Estimates for ideal, clean interfaces

a film of TaB2(10-12) (P6/mmm) on CuI(100) (F-43m) was studied in ML-r2SCAN+rVV10 (remark: this method failed a lab check: work of separation), where its work of separation W_sep equals 1.51 J/m2.

Within ML-r2SCAN+rVV10, a film of Ir3Si4(100) (Pnma) on NiS(11-20) (R3m) is found to have a work of separation W_sep of 1.75 J/m2.

Within ML-r2SCAN+rVV10, Fm-3m HoTe(100) on I4/mmm Th2N2Te(103) (remark: this method failed a lab check: work of separation) is found to have a work of separation W_sep of 1.07 J/m2.

a Nb(110)/ReO3(110) stack was studied in ML-r2SCAN+rVV10 (remark: this method has passed no lab check, and failed one on pairs that react), where its work of separation W_sep equals 3.38 J/m2.

Within ML-r2SCAN+rVV10, a film of CoGa(110) (Pm-3m) on Gd2BiO2(101) (I4/mmm) is found to have a work of separation W_sep of 1.26 J/m2.

Within ML-r2SCAN+rVV10, a film of LuIr2(111) (Fd-3m) on SrMg(111) (Pm-3m) is found to have a work of separation W_sep of 2.87 J/m2.

Fm-3m NdTe(100) on Fm-3m PbTe(110) was studied in ML-r2SCAN+rVV10 (remark: this method failed a lab check: work of separation), where its work of separation W_sep equals 0.7 J/m2.

Within ML-r2SCAN+rVV10, a film of Pt5Se4(001) (P21/c) on ZrSe3(001) (P21/m) (remark: this method failed a lab check: work of separation) is found to have a work of separation W_sep of 0.57 J/m2.

a film of TlAlF4(001) (P4/mmm) on SiO2(001) (P41212) was studied in ML-r2SCAN+rVV10, where its work of separation W_sep equals 0.89 J/m2.

a film of HoS(100) (Fm-3m) on YPt2(111) (Fd-3m) was studied in ML-r2SCAN+rVV10, where its work of separation W_sep equals 2.17 J/m2.

Within ML-r2SCAN+rVV10, a film of TiSi2(021) (Cmcm) on LaPt2(110) (Fd-3m) is found to have a work of separation W_sep of 3.25 J/m2.

Within ML-r2SCAN+rVV10, an In(101)/ZnWO4(010) stack (remark: this method failed a lab check: a work of adhesion's change between two substrates) is found to have a work of separation W_sep of 0.48 J/m2.

Within ML-r2SCAN+rVV10, a film of YB4(001) (P4/mbm) on SiO2(001) (P41212) (remark: this method failed a lab check: work of separation) is found to have a work of separation W_sep of 3.22 J/m2.

Within ML-r2SCAN+rVV10, a film of BAs(110) (F-43m) on Ba2ZrS4(001) (I4/mmm) is found to have a work of separation W_sep of 0.74 J/m2.

Within ML-r2SCAN+rVV10, a film of MnAs(10-10) (P63/mmc) on Pt2Si(101) (I4/mmm) is found to have a work of separation W_sep of 1.75 J/m2.

Fm-3m NdTe(100) on Pm-3m MgPd(110) was studied in ML-r2SCAN+rVV10, where its work of separation W_sep equals 1.32 J/m2.

Within ML-r2SCAN+rVV10, a film of AuSn(10-10) (P63/mmc) on GaAs(100) (F-43m) (remark: this method failed a lab check: work of separation) is found to have a work of separation W_sep of 1.34 J/m2.

Within ML-r2SCAN+rVV10, a film of BaTe(100) (Fm-3m) on PtO2(110) (Pnnm) is found to have a work of separation W_sep of 1.56 J/m2.

a film of Ta(100) (Im-3m) on ScPd3(100) (Pm-3m) was studied in ML-r2SCAN+rVV10, where its work of separation W_sep equals 4.31 J/m2.

Within ML-r2SCAN+rVV10, Fm-3m SrS(100) on P4mm PbTiO3(210) is found to have a work of separation W_sep of 1.14 J/m2.

a film of Co2FeGa(100) (Fm-3m) on NaI(100) (Fm-3m) was studied in ML-r2SCAN+rVV10 (remark: this method failed a lab check: work of separation), where its work of separation W_sep equals 0.65 J/m2.

a film of LaMg2(100) (Fd-3m) on NiTiO3(0001) (R-3) was studied in ML-r2SCAN+rVV10 (remark: this method failed a lab check: work of separation), where its work of separation W_sep equals 2.48 J/m2.

Within ML-r2SCAN+rVV10, a Rh(001)/C54-structured TiSi2(001) stack (remark: this method has passed no lab check, and failed one on pairs that react) is found to have a work of separation W_sep of 5.34 J/m2.

Within ML-r2SCAN+rVV10, a film of V3Ge(111) (Pm-3n) on Ti5Si4(100) (P41212) is found to have a work of separation W_sep of 4.61 J/m2.